Surrogate-model predictions

- YSi (111) [Cmcm]/Zr3Te (110) [I-4] interface: ML-r2SCAN+rVV10 separation work 3 J/m2
- Fm-3m SrTe(100) on P21/c Ba3P14(010): ML-r2SCAN+rVV10 separation work 0.3 J/m2
- CuS (0001) [P6_3/mmc]/CuCl (111)A [F-43m] interface: ML-r2SCAN+rVV10 (remark: this method failed a lab check: work of separation) separation work 0.5 J/m2
- Ru5Si3 (110) [Pbam]/Si3N4 (10-10) [P6_3/m] interface: ML-r2SCAN+rVV10 (remark: this method failed a lab check: work of separation) separation work 2.8 J/m2
- NiSi (001) [Pnma]/Sn (100) [I4_1/amd] interface: ML-r2SCAN+rVV10 separation work 1.8 J/m2
- Nb5Si3 (100) [I4/mcm]/TaMoN (001) [P4/nmm] interface: ML-r2SCAN+rVV10 separation work 2.4 J/m2
- Co2AlSi2 (01-11) [P-3m1]/ZrSi (001) [Cmcm] interface: ML-r2SCAN+rVV10 separation work 2.7 J/m2
- P-3m1 SiTe2(0001) on F-43m BN(110): ML-r2SCAN+rVV10 (remark: this method failed a lab check: work of separation) separation work 0.3 J/m2